# Values estimated by a neural network for materials that may not exist (not calculations)

compound & space group & theory & remark & ω$_{max}$(Γ) [cm-1] \\
\hline
La2RuNbO7F & P-1 & ML-HSE06 & without LO-TO splitting & 840 \\